Crystal & Space group & Method & Predicted energy gap [eV] \\
\hline
Ge$_9$Mg$_3$Os$_3$Sb & I$\bar{4}$m2, no. 119 & ML-r²SCAN & 0.00 \\
Hf$_3$La$_3$Ni$_{16}$Y$_2$ & P1, no. 1 & ML-rev-vdW-DF2 & 0.00 \\
Ir$_3$Sc$_2$Sn$_2$ & R$\bar{3}$m, no. 166 & ML-r²SCAN & 0.00 \\
CoO$_6$RuYb$_2$ & P$\bar{1}$, no. 2 & ML-r²SCAN+U & 0.00 \\
Al$_2$Be$_{15}$P$_{32}$Sn$_{15}$ & P$\bar{4}$, no. 81 & ML-LAK & 1.45 \\
At$_2$HgO$_2$Sr$_2$ & C2/m, no. 12 & ML-r²SCAN+rVV10 & 2.78 \\
Ca$_{16}$Ce$_{32}$Ga$_3$Rh$_8$Si$_{21}$ & R3m, no. 160 & ML-r²SCAN & 0.00 \\
Li20SbAs3S16Cl8 & Cm & ML-r²SCAN & 2.14 \\